compound & method & remark & CBO (Yb$_{0.7}$Ge$_{0.3}$O$_{1.65}$ relative to GaN) [eV] \\
\hline
amorphous Yb0.7Ge0.3O1.65 on GaN & ML-r2SCAN with hybrid band edges & a learned potential made the glass; this method failed a lab check & 1.5 \\